Surrogate-model predictions for known or invented materials.

Within ML-r2SCAN, Gd3Cr6O14 (space group P1) is found to have an electron effective mass m* of 9.8 m₀.
Within ML-r²SCAN+rVV10, the Na(100)/GeSe(100) interface (remark: this method failed a lab check) is found to have a W_sep of 0.67 J/m2.
Within ML-r²SCAN+rVV10 with HSE06 band edges, Mn on Rh's site in Rh2S3 (space group R-3) (in the growth that favours it most) (remark: further charges may be stable) is found to have a midgap formation energy of 0.31 eV.
Sr3Zr3ZnIn3Pt2Rh (space group Amm2, #38) was studied in ML-r2SCAN, where its ωp equals 2.67 eV.
intermetallic NbV2Ga3 (space group P6_3/mcm, #193) was studied in ML-r2SCAN, where its average linear thermal expansion coefficient at room temperature equals 10.5 ppm/°C.
copper manganese zirconium sulfide (CuMnZrS4) (space group Imma, #74) was studied in ML-r2SCAN, where its ωp equals 1.60 eV.
intermetallic Rh4Pt3 (space group Imm2, #44) was studied in ML-r2SCAN, where its shear elastic modulus equals 116 GPa.
Within ML-r²SCAN+rVV10 with HSE06 band edges, Au(111) on a SnO2(100) (rutile structure) substrate is found to have a φBn of -0.34 eV.
Within ML-r2SCAN, the (114) surface of TaMn3Ca12 (space group P4/mmm) is found to have a work function φ of 2.87 eV.
Within ML-HSE06, Ba3RaY2Nb2Se12 (space group P-1) is found to have an estimated VBM–CBM gap of 1.16 eV.
Within ML-r2SCAN, Y4PdSe3 (space group Cmmm) is found to have a shear elastic modulus of 37.6 GPa.
amorphous Zr48Si23Hf19Al10 oxide was studied in ML-r²SCAN+rVV10 (remark: a learned potential made the glass), where its density equals 5.32 g cm⁻³.
the 4H-SiC–amorphous Al0.6Sr0.4O1.3 interface was studied in ML-r²SCAN with hybrid band edges (remark: a learned potential made the glass; this method failed a lab check), where its conduction-edge offset (Al0.6Sr0.4O1.3 minus 4H-SiC) equals 0.70 eV.
Within ML-r2SCAN, amorphous SiO2 with a crystalline TaZrN2 overlayer (remark: a learned potential made the glass; this method failed a lab check) is found to have an effective metal work function of 4.40 eV.
the CaSO4(010)/hexagonal MoTe2(0001) interface was studied in ML-r²SCAN+rVV10 (remark: this method failed a lab check), where its W_sep equals 0.28 J/m2.
BaTi6InSi3Sn (space group P63/mmc) was studied in ML-r2SCAN, where its bulk elastic modulus equals 92 GPa.
Within an ML model of the study of adsorption in HSE06 (starting from r²SCAN's structures), a (0001)-oriented surface of europium potassium oxide (EuKO2) (space group R-3m, #166) is found to have a ΔE_ads(CO) at the HSE06 level of -0.73 eV.
Within ML-r²SCAN+rVV10 with HSE06 band edges, Ni3Sn4(100)/LaCrO3(001) (remark: this method failed a lab check) is found to have a φBn of 2.02 eV.
LaYCu4Ru2 (space group P-6m2) was studied in ML-r2SCAN, where its shear elastic modulus equals 32.7 GPa.
cesium indium chloride (Cs5InCl6) (space group C2/m, #12) was studied in ML-HSE06, where its estimated VBM–CBM gap equals 4.84 eV.
Within ML-r²SCAN with HSE06 band edges, Ca on the Sc site (Ca_{Sc}) in strontium calcium scandium oxide (SrCaSc2O5) (space group P2_1/m, #11) (in the growth that favours it most) (remark: further charges may be stable) is found to have a midgap formation energy of -0.04 eV.
Within ML-r2SCAN, amorphous Te65Ge35 oxide (remark: a learned potential made the glass) is found to have a low-frequency dielectric constant of 15.4.
Within ML-HSE06, gallium chloride (GaCl3) (space group R-3, #148) is found to have an electronic dielectric constant of 3.28.
A substitutional C impurity at the O site (C_{O}) in RbH2PO3 (space group P2_1/c, #14) was studied in ML-r²SCAN with HSE06 band edges (remark: further charges may be stable), where its transition level ε(+/0) measured from the VBM equals 3.13 eV.
amorphous Zr36P31Y28Ba5 oxide was studied in ML-r²SCAN+rVV10 (remark: a learned potential made the glass), where its energy of formation ΔEf equals -3.38 eV per atom.
A neutral O monovacancy (V_{O}) in Ge(SO4)2 (space group C2/m, #12) (O-rich) was studied in ML-r2SCAN, where its defect formation energy equals 1.69 eV.
thallium lutetium chloride (TlLuCl4) (space group P2/c, #13) was studied in ML-r²SCAN+rVV10, where its mh* equals 1.59 m₀.
Ir(001) on a MoSi-terminated Mo5Si3(110) (W5Si3 structure) substrate was studied in ML-r²SCAN+rVV10 (remark: this method failed a lab check), where its W_sep equals 5.66 J/m2.
Within ML-r2SCAN, AlGaN2(0001) contacted by Mo2B is found to have an interfacial energy γ of 2.33 J/m2.
RbCaAl11Si14Sb2Os16 (space group R3m) was studied in ML-r2SCAN, where its shear elastic modulus equals 70 GPa.
Hf3CTe (130) (space group Cmcm, #63) was studied in ML-r2SCAN, where its work function φ equals 3.59 eV.
Within ML-RPBE, intermetallic Mg7Zn3GaRh5 (111) (space group Pm-3m, #221) is found to have an E_ads of OH (RPBE) of -1.04 eV.